compound  method  remark  result
junction between Zn$_{0.75}$Cd$_{0.25}$S$_{0.8125}$Se$_{0.1875}$ and Zn$_{x}$Cd$_{1-x}$S (x = 0.6875) (substrate: Si$_{0.75}$Ge$_{0.25}$(001))  ML-HSE06 + spin-orbit coupling  this method failed a lab check  conduction-band edge of Zn$_{0.6875}$Cd$_{0.3125}$S above that of Zn$_{0.75}$Cd$_{0.25}$S$_{0.8125}$Se$_{0.1875}$ -0.03 eV
junction between GaSb and GaP$_{1-x}$Sb$_{x}$ (x = 0.6875) (substrate: Ge(110))  ML-HSE06 + spin-orbit coupling  this method failed a lab check  conduction-band edge of GaP$_{0.3125}$Sb$_{0.6875}$ above that of GaSb 0.11 eV
junction between GaAs and Al$_{0.375}$Ga$_{0.625}$As$_{0.75}$Sb$_{0.25}$ (substrate: GaAs(001))  ML-HSE06 + spin-orbit coupling  this method failed a lab check  conduction-band edge of Al$_{0.375}$Ga$_{0.625}$As$_{0.75}$Sb$_{0.25}$ above that of GaAs 0.32 eV
junction between In$_{0.375}$Al$_{0.4375}$Ga$_{0.1875}$P and In$_{x}$Ga$_{1-x}$As (x = 0.125) (substrate: GaAs(001))  ML-HSE06 + spin-orbit coupling  this method failed a lab check  conduction-band edge of In$_{0.125}$Ga$_{0.875}$As above that of In$_{0.375}$Al$_{0.4375}$Ga$_{0.1875}$P -0.28 eV
junction between In$_{x}$Ga$_{1-x}$Sb (x = 0.4375) and In$_{0.25}$Al$_{0.4375}$Ga$_{0.3125}$Sb (substrate: GaSb(001))  ML-HSE06 + spin-orbit coupling  this method failed a lab check  conduction-band edge of In$_{0.25}$Al$_{0.4375}$Ga$_{0.3125}$Sb above that of In$_{0.4375}$Ga$_{0.5625}$Sb 0.46 eV
junction between In$_{0.8125}$Ga$_{0.1875}$As$_{0.3125}$P$_{0.6875}$ and Ge (substrate: Si$_{0.5}$Ge$_{0.5}$(001))  ML-HSE06 + spin-orbit coupling  this method failed a lab check  conduction-band edge of Ge above that of In$_{0.8125}$Ga$_{0.1875}$As$_{0.3125}$P$_{0.6875}$ 0.24 eV
junction between Zn$_{x}$Cd$_{1-x}$Te (x = 0.3125) and CdSe$_{1-x}$Te$_{x}$ (x = 0.625) (substrate: Zn$_{0.375}$Cd$_{0.625}$Te(001))  ML-HSE06 + spin-orbit coupling  this method failed a lab check  conduction-band edge of CdSe$_{0.375}$Te$_{0.625}$ above that of Zn$_{0.3125}$Cd$_{0.6875}$Te -0.46 eV
junction between Zn$_{x}$Cd$_{1-x}$Se (x = 0.25) and Zn$_{x}$Mg$_{1-x}$Se (x = 0.125) (substrate: GaAs(110))  ML-HSE06 + spin-orbit coupling  this method failed a lab check  conduction-band edge of Zn$_{0.125}$Mg$_{0.875}$Se above that of Zn$_{0.25}$Cd$_{0.75}$Se 0.96 eV
junction between Si$_{1-x}$Ge$_{x}$ (x = 0.84375) and Si$_{1-x}$Ge$_{x}$ (x = 0.5) (substrate: Ge(110))  ML-HSE06 + spin-orbit coupling  this method failed a lab check  conduction-band edge of Si$_{0.5}$Ge$_{0.5}$ above that of Si$_{0.15625}$Ge$_{0.84375}$ -0.14 eV
junction between GaAs and In$_{0.125}$Al$_{0.375}$Ga$_{0.5}$As (substrate: GaAs(001))  ML-HSE06 + spin-orbit coupling  this method failed a lab check  conduction-band edge of In$_{0.125}$Al$_{0.375}$Ga$_{0.5}$As above that of GaAs 0.22 eV
Cd0.5Mg0.5S0.9375Se0.0625/In0.5Al0.3125Ga0.1875As0.8125P0.1875 on GaAs(001)  ML-HSE06 + spin-orbit coupling  this method failed a lab check  conduction-band edge of In$_{0.5}$Al$_{0.3125}$Ga$_{0.1875}$As$_{0.8125}$P$_{0.1875}$ above that of Cd$_{0.5}$Mg$_{0.5}$S$_{0.9375}$Se$_{0.0625}$ 0.10 eV
junction between GaAs and In$_{x}$Al$_{1-x}$P (x = 0.8125) (substrate: GaAs(110))  ML-HSE06 + spin-orbit coupling  this method failed a lab check  conduction-band edge of In$_{0.8125}$Al$_{0.1875}$P above that of GaAs 0.11 eV
junction between In$_{0.0625}$Al$_{0.9375}$As$_{0.8125}$P$_{0.1875}$ and In$_{0.3125}$Al$_{0.6875}$As$_{0.4375}$P$_{0.5625}$ (substrate: GaAs(001))  ML-HSE06 + spin-orbit coupling  this method failed a lab check  conduction-band edge of In$_{0.3125}$Al$_{0.6875}$As$_{0.4375}$P$_{0.5625}$ above that of In$_{0.0625}$Al$_{0.9375}$As$_{0.8125}$P$_{0.1875}$ 0.05 eV
junction between In$_{0.125}$Al$_{0.875}$As$_{0.5}$Sb$_{0.5}$ and AlAs$_{1-x}$Sb$_{x}$ (x = 0.375) (substrate: InP(001))  ML-HSE06 + spin-orbit coupling  this method failed a lab check  conduction-band edge of AlAs$_{0.625}$Sb$_{0.375}$ above that of In$_{0.125}$Al$_{0.875}$As$_{0.5}$Sb$_{0.5}$ -0.13 eV
GaSb/In0.125Al0.875Sb on GaSb(001)  ML-HSE06 + spin-orbit coupling  this method failed a lab check  conduction-band edge of In$_{0.125}$Al$_{0.875}$Sb above that of GaSb 0.42 eV
junction between GaAs$_{1-x}$Sb$_{x}$ (x = 0.9375) and In$_{0.375}$Al$_{0.1875}$Ga$_{0.4375}$As (substrate: GaAs(001))  ML-HSE06 + spin-orbit coupling  this method failed a lab check  conduction-band edge of In$_{0.375}$Al$_{0.1875}$Ga$_{0.4375}$As above that of GaAs$_{0.0625}$Sb$_{0.9375}$ -0.28 eV
InAs0.4375P0.5625/In0.4375Al0.5625As0.6875Sb0.3125 on In0.4375Ga0.5625As(001)  ML-HSE06 + spin-orbit coupling  this method failed a lab check  conduction-band edge of In$_{0.4375}$Al$_{0.5625}$As$_{0.6875}$Sb$_{0.3125}$ above that of InAs$_{0.4375}$P$_{0.5625}$ 0.64 eV
junction between GaAs$_{1-x}$Sb$_{x}$ (x = 0.5) and GaAs$_{1-x}$P$_{x}$ (x = 0.5) (substrate: GaAs(001))  ML-HSE06 + spin-orbit coupling  this method failed a lab check  conduction-band edge of GaAs$_{0.5}$P$_{0.5}$ above that of GaAs$_{0.5}$Sb$_{0.5}$ 0.08 eV
junction between In$_{0.1875}$Al$_{0.125}$Ga$_{0.6875}$P and GaAs (substrate: GaP$_{0.9375}$Sb$_{0.0625}$(001))  ML-HSE06 + spin-orbit coupling  this method failed a lab check  conduction-band edge of GaAs above that of In$_{0.1875}$Al$_{0.125}$Ga$_{0.6875}$P -0.03 eV
junction between Si$_{0.28125}$Ge$_{0.625}$Sn$_{0.09375}$ and Si$_{1-x}$Ge$_{x}$ (x = 0.875) (substrate: Si$_{0.75}$Ge$_{0.25}$(001))  ML-HSE06 + spin-orbit coupling  this method failed a lab check  conduction-band edge of Si$_{0.125}$Ge$_{0.875}$ above that of Si$_{0.28125}$Ge$_{0.625}$Sn$_{0.09375}$ 0.11 eV
junction between In$_{0.375}$Ga$_{0.625}$As$_{0.4375}$Sb$_{0.5625}$ and In$_{0.6875}$Ga$_{0.3125}$As$_{0.6875}$Sb$_{0.3125}$ (substrate: GaSb(110))  ML-HSE06 + spin-orbit coupling  this method failed a lab check  conduction-band edge of In$_{0.6875}$Ga$_{0.3125}$As$_{0.6875}$Sb$_{0.3125}$ above that of In$_{0.375}$Ga$_{0.625}$As$_{0.4375}$Sb$_{0.5625}$ -0.25 eV
junction between Hg$_{x}$Cd$_{1-x}$S (x = 0.5) and GaP$_{1-x}$Sb$_{x}$ (x = 0.75) (substrate: GaAs(001))  ML-HSE06 + spin-orbit coupling  this method failed a lab check  conduction-band edge of GaP$_{0.25}$Sb$_{0.75}$ above that of Hg$_{0.5}$Cd$_{0.5}$S 1.13 eV
junction between Al$_{x}$Ga$_{1-x}$Sb (x = 0.1875) and In$_{x}$Ga$_{1-x}$Sb (x = 0.1875) (substrate: InAs$_{0.6875}$Sb$_{0.3125}$(001))  ML-HSE06 + spin-orbit coupling  this method failed a lab check  conduction-band edge of In$_{0.1875}$Ga$_{0.8125}$Sb above that of Al$_{0.1875}$Ga$_{0.8125}$Sb -0.21 eV
junction between In$_{x}$Ga$_{1-x}$As (x = 0.6875) and InAs$_{1-x}$P$_{x}$ (x = 0.625) (substrate: In$_{0.3125}$Ga$_{0.6875}$As(001))  ML-HSE06 + spin-orbit coupling  this method failed a lab check  conduction-band edge of InAs$_{0.375}$P$_{0.625}$ above that of In$_{0.6875}$Ga$_{0.3125}$As 0.22 eV
junction between Si$_{1-x}$Ge$_{x}$ (x = 0.25) and Si$_{1-x}$Ge$_{x}$ (x = 0.6875) (substrate: Si$_{0.75}$Ge$_{0.25}$(001))  ML-HSE06 + spin-orbit coupling  this method failed a lab check  conduction-band edge of Si$_{0.3125}$Ge$_{0.6875}$ above that of Si$_{0.75}$Ge$_{0.25}$ 0.21 eV
In0.875Al0.125As/AlAs0.8125Sb0.1875 on GaAs(001)  ML-HSE06 + spin-orbit coupling  this method failed a lab check  conduction-band edge of AlAs$_{0.8125}$Sb$_{0.1875}$ above that of In$_{0.875}$Al$_{0.125}$As 0.51 eV
In0.4375Ga0.5625As0.0625P0.9375/Al0.25In0.75As0.375P0.625 on AlAs(110)  ML-HSE06 + spin-orbit coupling  this method failed a lab check  conduction-band edge of Al$_{0.25}$In$_{0.75}$As$_{0.375}$P$_{0.625}$ above that of In$_{0.4375}$Ga$_{0.5625}$As$_{0.0625}$P$_{0.9375}$ -0.10 eV
junction between Si$_{1-x}$Ge$_{x}$ (x = 0.65625) and Si$_{1-x}$Ge$_{x}$ (x = 0.125) (substrate: Si$_{0.25}$Ge$_{0.75}$(001))  ML-HSE06 + spin-orbit coupling  this method failed a lab check  conduction-band edge of Si$_{0.875}$Ge$_{0.125}$ above that of Si$_{0.34375}$Ge$_{0.65625}$ -0.51 eV
GaAs0.125Sb0.875/AlP0.375Sb0.625 on Al0.6875Ga0.3125As(001)  ML-HSE06 + spin-orbit coupling  this method failed a lab check  conduction-band edge of AlP$_{0.375}$Sb$_{0.625}$ above that of GaAs$_{0.125}$Sb$_{0.875}$ -0.27 eV
junction between Zn$_{x}$Cd$_{1-x}$Te (x = 0.0625) and Hg$_{0.4375}$Cd$_{0.5625}$S$_{0.375}$Te$_{0.625}$ (substrate: CdTe(001))  ML-HSE06 + spin-orbit coupling  this method failed a lab check  conduction-band edge of Hg$_{0.4375}$Cd$_{0.5625}$S$_{0.375}$Te$_{0.625}$ above that of Zn$_{0.0625}$Cd$_{0.9375}$Te -0.80 eV
junction between Zn$_{x}$Cd$_{1-x}$Se (x = 0.1875) and In$_{0.375}$Ga$_{0.625}$As$_{0.375}$P$_{0.625}$ (substrate: InP(001))  ML-HSE06 + spin-orbit coupling  this method failed a lab check  conduction-band edge of In$_{0.375}$Ga$_{0.625}$As$_{0.375}$P$_{0.625}$ above that of Zn$_{0.1875}$Cd$_{0.8125}$Se 0.28 eV
junction between ZnSe$_{1-x}$Te$_{x}$ (x = 0.125) and In$_{0.125}$Ga$_{0.875}$As$_{0.5625}$P$_{0.4375}$ (substrate: InP(001))  ML-HSE06 + spin-orbit coupling  this method failed a lab check  conduction-band edge of In$_{0.125}$Ga$_{0.875}$As$_{0.5625}$P$_{0.4375}$ above that of ZnSe$_{0.875}$Te$_{0.125}$ -0.24 eV